Machine-learning estimates, not calculations

{"formula": "rutile SnO2", "sg": "P42/mnm", "case": "vacancy–Si complex (VSn–SiSn)", "xc": "surrogate HSE06", "remark": "shallow levels aren't counted", "(4−/3−) level relative to the valence band maximum [eV]": 2.61}
{"formula": "alpha-Al2O3", "sg": "R-3c", "case": "N–Si complex (N_i–Si_Al)", "xc": "ML-predicted HSE06", "remark": "shallow levels aren't counted", "(3+/4+) level relative to the valence band maximum [eV]": 0.06}
{"formula": "α-quartz GeO2", "case": "Y–Si complex (YGe–SiGe)", "xc": "surrogate HSE06", "remark": "shallow levels aren't counted", "(1+/2+) level relative to the valence band maximum [eV]": 0.54}
{"formula": "beta-Si3N4", "sg": "P63/m", "case": "Mg–Ga complex (MgSi–GaSi)", "xc": "surrogate HSE06", "remark": "shallow levels aren't counted", "(1−/0) level relative to the valence band maximum [eV]": 0.67}
{"formula": "2H-WS2", "sg": "P63/mmc", "case": "La on W's site next to a vacancy of S", "xc": "ML-HSE06", "remark": "shallow levels aren't counted", "(2−/1−) level relative to the valence band maximum [eV]": 0.9}
{"formula": "ZB InP", "case": "Lu–Li complex (LuIn–LiIn)", "xc": "ML-estimated HSE06", "remark": "shallow levels aren't counted", "(1−/0) level relative to the valence band maximum [eV]": 0.19}
{"formula": "α-GaN", "case": "Hf–F complex (HfGa–FN)", "xc": "surrogate HSE06", "remark": "shallow levels aren't counted", "(1+/3+) level relative to the valence band maximum [eV]": 1.89}
{"formula": "sinoite (Si2N2O)", "case": "N–Ga complex (NO–GaSi)", "xc": "ML-HSE06", "remark": "shallow levels aren't counted", "(2−/1−) level relative to the valence band maximum [eV]": 3.4}
{"formula": "B3 AlAs", "case": "arsenic divacancy (VAs–VAs)", "xc": "ML-estimated HSE06", "remark": "shallow levels aren't counted", "(2−/0) level relative to the valence band maximum [eV]": 1.58}
{"formula": "monoclinic ZrO2", "sg": "P21/c", "case": "Mn–In complex (MnZr–InZr)", "xc": "estimated HSE06", "remark": "shallow levels aren't counted", "(2−/1−) level relative to the valence band maximum [eV]": 2.17}
{"formula": "ZnGaInO4", "sg": "P2/m", "case": "La–Be complex (LaGa–BeZn), alloy in an ordered configuration", "xc": "ML-HSE06", "remark": "shallow levels aren't counted", "(0/1+) level relative to the valence band maximum [eV]": 0.55}
{"formula": "o-HfO2", "sg": "Pca21", "case": "La–Fe complex (LaHf–FeHf)", "xc": "ML-predicted HSE06", "remark": "shallow levels aren't counted", "(3−/2−) level relative to the valence band maximum [eV]": 3.59}